# Predictions of a model fitted to DFT for materials that may not exist

ML-r2SCAN+rVV10 run on two-layer NaRe₂O₄F₇ slab (remark: this method failed a lab check) finished: work of adhesion = 0.291 J m⁻²
ML-r2SCAN+rVV10 run on two-layer GaGeS slab (remark: this method failed a lab check) finished: work of adhesion = 0.253 J m⁻²
ML-r2SCAN+rVV10 run on two-layer Ti₂GaSe₂ slab (remark: this method failed a lab check) finished: work of adhesion = 0.389 J m⁻²
ML-r2SCAN+rVV10 run on two-layer CdPb₂O₂Cl₂ slab (remark: this method failed a lab check) finished: work of adhesion = 0.358 J m⁻²
ML-r2SCAN+rVV10 run on bilayer Ti2PS2 (remark: this method failed a lab check) finished: work of adhesion = 0.371 J m⁻²
ML-r2SCAN+rVV10 run on two-layer Mn₂PTe₂ slab (remark: this method failed a lab check) finished: work of adhesion = 0.367 J m⁻²
ML-r2SCAN+rVV10 run on two-layer Pd₅AlI₂ slab (remark: this method failed a lab check) finished: work of adhesion = 0.385 J m⁻²
ML-r2SCAN+rVV10 run on two-layer Pt₂PSe₂ slab (remark: this method failed a lab check) finished: work of adhesion = 0.406 J m⁻²